| Formula | Symmetry | Method | Plasma frequency [eV] |
|---|---|---|---|
| Sc8TiAg8Pd4 intermetallic | #25 | ML-DFT (r2SCAN) | 2.83 |
| AuNiPt4 | F-43m | ML-DFT (r2SCAN) | 5.30 |